Estimated by a model fitted to DFT

formula  theory  remark  work of separation [J/m²]
Cmce Ga(100) on P63/mcm Hf5Ge3(10-11)  surrogate r2SCAN+rVV10  -  2.6
P-3m1 Ni2In3(10-10) on P-3c1 Mg4Ta2O9(0001)  surrogate r2SCAN+rVV10  this method failed a lab check: work of separation  1.06
Fm-3m Al(111) on Pm-3m BaSnO3(110)  surrogate r2SCAN+rVV10  this method failed a lab check: work of separation  2.27
LaPd3(110) on top of CuAl2(110)  surrogate r2SCAN+rVV10  -  3.62
PtSb(10-10) on top of Nb2AlC(0001)  surrogate r2SCAN+rVV10  -  3.41
monoclinic MoO2(100) on top of CoGe(100)  surrogate r2SCAN+rVV10  -  1.7
Sb(0001) on top of Nb3Au(111)  surrogate r2SCAN+rVV10  -  2.37
LiPd(10-11) on top of NbSb2(001)  surrogate r2SCAN+rVV10  -  2.19